# Machine-learning estimates

[ML-r²SCAN+rVV10 with HSE06 band edges] CuZn(110) contact to single-layer WSe2 (remark: this method failed a lab check): electron barrier = 0.7 eV